LaGaO3/KNb0.5Ta0.5O3 heterojunction, coherently strained to (001)-oriented Ba0.5Sr0.5HfO3; an ML model of a dielectric-dependent hybrid + SOC (remark: this method failed a lab check); CBO (KTa0.5Nb0.5O3 − LaGaO3): -1.86 eV
C5H12GaN in P21/c; ML-r2SCAN+rVV10; mh: 5.7 m₀
SrCaZnP2 in Cmc21; ML-r2SCAN and r2SCAN+rVV10; static k value: 16.0
glassy Al0.68Si0.13Sr0.12Zr0.07O1.54; ML-r2SCAN+rVV10 (remark: a learned potential made the glass); energy of formation: -3.24 eV atom⁻¹
NiSi2 (111)/single-layer antimonene; ML-r2SCAN+rVV10 with HSE06 band edges (remark: this method failed a lab check); φBn: 0.89 eV
platinum ruthenium oxide (PtRuO4) in Cmmm, (1 0 0) surface plane; ML-r2SCAN+U; specific surface energy: 1.47 J/m2
RhCu7 intermetallic in Fm-3m; ML-PBEsol; electrical resistivity at 300 K: 5.2 μΩ-cm
In0.5Ga0.5As/GaP0.5625Sb0.4375 on GaAs(001); ML-HSE06 + SOC (remark: this method failed a lab check); VBO (In0.5Ga0.5As − GaP0.5625Sb0.4375): -0.14 eV
silver zinc indium telluride (AgZnInTe3) in Cm, substitutional gold on the zinc site (Au_Zn), at the chemical potential limit most favorable to the defect; ML-r2SCAN+rVV10 with HSE06 band edges (remark: further charges may be stable); formation energy with the Fermi level at midgap: 0.36 eV
ZrSiS/single-layer Bi2Se3; ML-r2SCAN+rVV10; unrelaxed separation energy per unit area: 0.30 J/m2
rhombohedral RbHoS2 (0001)/rhombohedral CdCN2 (11-20) junction; ML-r2SCAN+rVV10 (remark: this method failed a lab check); ideal work of separation (W_sep): 0.31 J/m2
SrCo(SeO4)2 in R-3; ML-r2SCAN+U; electron effective mass m*: 0.51 m₀
Sc3In3Se4S2 in C2/m; ML-r2SCAN+rVV10; electron effective mass m*: 0.79 m₀
glassy Si0.66B0.27Cr0.07; ML-r2SCAN (remark: a learned potential made the glass); density: 4.03 g/cm³
Ni (100)/single-layer PtS2; ML-r2SCAN+rVV10; unrelaxed separation energy per unit area: 2.09 J/m2
Pb3SrMg2O6(OH)6 in P2_1/c; ML-r2SCAN+rVV10; formation energy per atom: -1.58 eV atom⁻¹